All values below are estimates from a machine-learned model of what the named method would give, not calculations or measurements. Some random noise has been added.

With exchange and correlation described by ML-HSE06, the complex binding energy (sum of the two neutral formation energies minus that of the neutral pair) for one vanadium atom in an interstitial position paired with W substituting for C at nearest-neighbour distance in C is 5.15 eV.
In ML-r2SCAN, the segregation energy (energy change on moving the dopant from inside the semiconductor to its most stable interface site) associated with Al on the Si sublattice at the buried interface of BaSi-covered Si(001) (remark: an idealized interface) is about -0.9 eV.
Note on the Na_i defect and H occupying one O site side by side in bixbyite In2O3: association energy (energy released on pairing, with all species neutral) with ML-HSE06 is about 0.4 eV.
Note that the ML-r2SCAN relaxed work of separation for RuO2(100) (rutile structure) coated with Cu(001), with 8.4e14 F atoms per square centimetre at the boundary (remark: not checked against measurements) is 1.35 J/m².
The ML-r2SCAN+rVV10 work of adhesion (energy per area to part the interface into relaxed surfaces, leaving the impurity where the energy is lower) for the Os(0001)/C54-type TiSi2(010) interface after the addition of Si at an areal density of 6.2 nm^-2 (remark: this method has passed no lab check, and failed one on pairs that react) is 3.6 J/m2.
The ML-r2SCAN data give the segregation energy (negative when the best interface site is more stable than a site inside the semiconductor) for an interface between PdGe (MnP type) and Si(111) containing one Te atom in place of a host Si atom (remark: an idealized interface) as -1.70 eV.
The ML-HSE06 number for the binding energy of the added interstitial of Si containing interstitial Zn attached to a complex of one vacancy and two Ga on adjoining lattice sites (remark: all defects neutral) is about 3.7 eV.
Applied to a single N interstitial immediately neighbouring Sb on the C sublattice in SiC (P63mc), ML-HSE06 gives the pair binding energy (energy of the isolated neutral defects minus that of the neutral pair) as 2.1 eV.
Turning to Ga on the Ge sublattice adjacent to an interstitial C atom in SiGe (F-43m), the ML-HSE06 pair binding energy (neutral charge states, negative if unbound) amounts to 1.3 eV.
This section concerns the nearest-neighbour pair of an extra Au atom between lattice sites and one N atom in place of a host Te atom in CdTe (F-43m), whose neutral binding energy (referenced to the two isolated neutral defects, positive if pairing is favoured) in ML-HSE06 is about 0.9 eV.
Checked the ML-r2SCAN relaxed separation energy per unit area for the Nb(110)/wurtzite-type GaN(10-10) interface with Cr at a coverage of 1/4 ML (remark: not checked against measurements) and got 2.6 J/m2.
The ML-HSE06 prediction for the overall cluster binding energy (all species neutral, positive when more stable than the fully separated parts) of the S2NV cluster in Si (Fd-3m) is about 8.1 eV.
For a layer of Sn(100) on a substrate of NbO(110) (niobium monoxide structure) with 14.0 atoms of H per square nanometre sandwiched between them (remark: not checked against measurements), the ML-r2SCAN relaxed work of separation (impurity left on the energetically preferred surface) is about 0.4 J/m².
ML-r2SCAN | an interface between amorphous Ga2O3 and Si3Ge(001) containing interstitial vanadium (remark: an idealized interface; a learned potential made the glass) | interface segregation energy (lowest-energy interface site minus semiconductor bulk site) | about -3.2 eV
ML-r2SCAN puts the dopant segregation energy (best interface site relative to the semiconductor interior, negative if the interface is preferred) for N on the Si sublattice at the interface that Si3Ge(001) forms with amorphous Y2Zr2O7 (remark: an idealized interface; a learned potential made the glass) at about -1.56 eV.
For a system consisting of the first-neighbour pair formed by one S atom in an interstitial position and the H-on-Ge substitution in Ge, the ML-HSE06 binding energy (energy released when two neutral defects form a neutral pair) is about 2.46 eV.
